Ca3Rh3Zn8 intermetallic (space group Immm) by ML-DFT (r2SCAN) → ωp 4.01 eV